Estimates from a network trained on simulations.

monoclinic CaHo₂O₄ (P2/m, no. 10); ML-HSE (remark: without LO-TO splitting); highest zone-center phonon: 587 cm⁻¹
melt-quenched amorphous Al₀.₇₂B₀.₁₇Zn₀.₀₇Ba₀.₀₄O₁.₄₄₅; ML-r2SCAN+rVV10 (remark: a learned potential made the glass); formation energy: -3.0 eV/atom
monoclinic KH₂PO₃(010) slab (P2₁/c, no. 14); ML-r²SCAN; ionization energy: 6.8 eV
orthorhombic IrPdSn₂ (Pmc2₁, no. 26), Sn and Ir on each other's sites, charge: 0; ML-r²SCAN; energy to exchange two nearby atoms: 2.6 eV
Ga5Ge3 (Cmcm); ML-r²SCAN; estimated band gap: 0.0 eV
Ag2Ga2SeS3 (C2), N on S's site; ML-DD-RSH-CAM (remark: further charges may be stable); transition level above valence band (0/-1): 0.8 eV
orthorhombic RbAl₂O₂N (Amm2, no. 38); ML-HSE; estimated band gap: 4.6 eV
trigonal ordered K₀.₅Na₀.₅ZnAs (P-3m1, no. 164), As vacancy; ML-DD-RSH-CAM (remark: further charges may be stable); transition level above valence band (+1/0): 1.2 eV
amorphous SiO2/HfO2 with an oxide layer of 75% Ga and 25% Eu; ML-r²SCAN (remark: a learned potential made the glass; this method failed a lab check; the HfO2 is largely crystalline); threshold shift: -0.05 V
Cs2HgTiTe4 (C2/c), (100) surface; ML-r2SCAN+rVV10; surface energy: 0.2 J/m²
junction between Ba₀.₅Ca₀.₅SnO₃ and SrSn₀.₅Ti₀.₅O₃ grown on SrTiO₃(001); an ML model of a dielectric-dependent hybrid + spin-orbit coupling (remark: this method failed a lab check); hole barrier from the first layer into the second: -0.3 eV
tetragonal SrRhGeSi₂ (I4mm, no. 107); ML-r²SCAN; plasma frequency: 4.4 eV
melt-quenched amorphous Ge₀.₁₁P₀.₁₆Te₀.₆₁Se₀.₁₂; an ML model of a learned potential; density: 5.1 g/cm³
junction between Y₀.₅Bi₀.₅GaO₃ and La₀.₅Bi₀.₅GaO₃ grown on CaZr₀.₇₅Ti₀.₂₅O₃(001); an ML model of a dielectric-dependent hybrid + spin-orbit coupling (remark: this method failed a lab check); hole barrier from the first layer into the second: 0.2 eV
double-layer HfPHO₃; ML-r2SCAN+rVV10 (remark: this method failed a lab check); work of separation: 0.38 J/m²
tetragonal CaNiTiO₄(110) slab (P4₁22, no. 91); ML-r²SCAN; ionization energy: 4.7 eV